Estimated by a model fitted to DFT

Within surrogate r²SCAN+rVV10, an Y₂C(0001) (R-3m)/Cr₃Si(100) (Pm-3n) junction is found to have an interface separation energy of 3.21 J/m². a Na₃OCl(110) (Pm-3m)/Li₂Te(110) (Fm-3m) junction was studied in surrogate r²SCAN+rVV10, where its interface separation energy equals 0.77 J/m². a MgB₂(10-10) (P6/mmm)/ZrRh₃(110) (Pm-3m) junction was studied in surrogate r²SCAN+rVV10, where its interface separation energy equals 5.29 J/m². a NdB₆(111) (Pm-3m)/MgPd(111) (Pm-3m) junction was studied in surrogate r²SCAN+rVV10, where its interface separation energy equals 2.05 J/m². a ThTe(100) (Pm-3m)/Ir(100) (Fm-3m) junction was studied in surrogate r²SCAN+rVV10, where its interface separation energy equals 6.24 J/m². Within surrogate r²SCAN+rVV10, Im-3m W(100) on Fd-3m ScNi2(110) is found to have an interface separation energy of 5.1 J/m². Within surrogate r²SCAN+rVV10, Pnma Pt2Ge3(100) on Pm-3n V3Sb(111) is found to have an interface separation energy of 4.05 J/m². Within surrogate r²SCAN+rVV10, P6/mmm NbAu2(10-10) on P213 RhSi(100) is found to have an interface separation energy of 4.01 J/m². a SrF₂(110) (Fm-3m)/BaTiO₃(100) (Amm2) junction was studied in surrogate r²SCAN+rVV10, where its interface separation energy equals 1.39 J/m². Within surrogate r²SCAN+rVV10, a Zr₃Al₃C₅(0001) (P6₃/mmc)/FeNi₃(111) (Pm-3m) junction is found to have an interface separation energy of 3.53 J/m². a ZnSe(111)B (F-43m)/CaIn₂P₂(0001) (P6₃/mmc) junction was studied in surrogate r²SCAN+rVV10, where its interface separation energy equals 1.07 J/m². Within surrogate r²SCAN+rVV10, a TaO₂(100) (P4₂/mnm)/ZrN(100) (Fm-3m) junction is found to have an interface separation energy of 1.37 J/m².